Si16SeS31 (C2) by ML-DFT (r2SCAN) → predicted volumetric deformation potential of the energy gap 0.4 eV
Ca2MoSiS6 (P21/c) by ML-r²SCAN+U → predicted volumetric deformation potential of the energy gap 0.9 eV
BaNbCl7 (P21/m) by ML-DFT (r2SCAN) → predicted volumetric deformation potential of the energy gap 0.8 eV
Fe10O13(OH)2Br2 (C2) by ML-r²SCAN+U → predicted volumetric deformation potential of the energy gap 0.5 eV
Mn7P6O19 (P-1) by ML-r²SCAN+U → predicted volumetric deformation potential of the energy gap -0.8 eV
PbFCl-type LaSF by ML-DFT (r2SCAN) → predicted volumetric deformation potential of the energy gap 2.4 eV
HfSn2O6 (P42/mnm) by ML-DFT (r2SCAN) → predicted volumetric deformation potential of the energy gap -9.8 eV
V3Zn2Ag4F18 (P21/c) by ML-r²SCAN+U → predicted volumetric deformation potential of the energy gap 0.8 eV
Mg10Mn2V3O15 (C2) by ML-r²SCAN+U → predicted volumetric deformation potential of the energy gap -5.3 eV
Y2AgInS5 (C2/m) by ML-DFT (r2SCAN) → predicted volumetric deformation potential of the energy gap 0.8 eV
NaHfMg2Sc3TeSe8 (P-1) by ML-r²SCAN+rVV10 → predicted volumetric deformation potential of the energy gap 2.2 eV
Bi2CBr2 (R-3m) by ML-r²SCAN+rVV10 → predicted volumetric deformation potential of the energy gap 2.2 eV
AgGaO(TeO4) (C2/c) by ML-DFT (r2SCAN) → predicted volumetric deformation potential of the energy gap -1.8 eV
C4H10SeSn (P21/c) by ML-DFT (r2SCAN) → predicted volumetric deformation potential of the energy gap -0.3 eV
NaMnO2 (C2/m) by ML-r²SCAN+U → predicted volumetric deformation potential of the energy gap 1.6 eV
Ba2NiIrO6 (Fm-3m) by ML-r²SCAN+U → predicted volumetric deformation potential of the energy gap 0.3 eV
ZnHg2Se3 (Imm2) by ML-r²SCAN+rVV10 → predicted volumetric deformation potential of the energy gap -2.0 eV
RuTiTaO6 (P42nm) by ML-r²SCAN+U → predicted volumetric deformation potential of the energy gap 1.0 eV
LaAgGeTe3 (P21/m) by ML-r²SCAN+rVV10 → predicted volumetric deformation potential of the energy gap 2.0 eV
YInO4 (I41/a) by ML-r²SCAN+U → predicted volumetric deformation potential of the energy gap -4.7 eV
AlV2GaFe4O12 (R-3) by ML-r²SCAN+U → predicted volumetric deformation potential of the energy gap 1.2 eV
Ac4CoO8 (C2/c) by ML-r²SCAN+U → predicted volumetric deformation potential of the energy gap 2.7 eV
Cu2MoSe4 (Fd-3m) by ML-DFT (r2SCAN) → predicted volumetric deformation potential of the energy gap 1.0 eV